Estimated by a model fitted to DFT

formula, case, method, migration barrier [eV]
bixbyite In2O3, -4 state of substitutional Sr on the In sublattice diffusing with a In vacancy, surrogate HSE06, 2.36